Properties predicted by machine learning for possibly hypothetical materials (not first-principles results).

With ML-r2SCAN+rVV10, we obtain for P4/mmm MnAl(001) on Fm-3m CsH(100) (remark: this method failed a lab check) a work of separation of 0.6 J/m².